Surrogate-model predictions

Crystal & Space group & Case & Theory & Result \\
\hline
monoclinic hafnium dioxide & P21/c, No. 14 & vacancy–silver complex (VHf–AgHf) & ML-HSE06 & binding energy (positive means attraction) for neutral defects 1.2 eV \\
monoclinic ZrO2 & P21/c & Ag on Zr's site next to Nb on Zr's site & estimated HSE06 & binding energy (positive means attraction) for neutral defects 3.26 eV \\
rock-salt magnesia & - & lithium–iron complex (LiMg–FeMg) & ML-estimated HSE06 & binding energy (positive means attraction) for (Fe_Mg-Li_Mg)^{-1} from Fe_Mg^{0} + Li_Mg^{-1} 0.11 eV \\
HfZrO4 (hafnium zirconate) & Pc, No. 7 & carbon–boron complex (CO–BZr), modeled as an ordered alloy & ML-predicted HSE06 & binding energy (positive means attraction) for (B_Zr-C_O)^{+5} from B_Zr^{-1} + C_O^{+6} 4.14 eV \\
h-boron nitride & - & titanium–lithium complex (TiB–LiB) & ML-HSE06 & binding energy (positive means attraction) for (Li_B-Ti_B)^{-2} from Li_B^{-2} + Ti_B^{0} 0.79 eV \\
α-aluminium oxide & R-3c, No. 167 & lithium–germanium complex (LiAl–GeAl) & ML-estimated HSE06 & binding energy (positive means attraction) for (Ge_Al-Li_Al)^{-1} from Ge_Al^{+1} + Li_Al^{-2} 1.18 eV \\
wurtzite beryllia & P63mc, No. 186 & chromium–boron complex (Cr_i–B_Be) & surrogate HSE06 & binding energy (positive means attraction) for (B_Be-Cr_i)^{-2} from B_Be^{-1} + Cr_i^{-1} 3.09 eV \\
wurtzite gallium(III) nitride & P63mc, No. 186 & copper–scandium complex (Cu_i–Sc_Ga) & ML-HSE06 & binding energy (positive means attraction) for (Sc_Ga-Cu_i)^{-1} from Sc_Ga^{0} + Cu_i^{-1} 0.45 eV \\
wurtzite zinc(II) oxide & P63mc, No. 186 & iron–gallium complex (Fe_i–Ga_Zn) & estimated HSE06 & binding energy (positive means attraction) for neutral defects -0.08 eV \\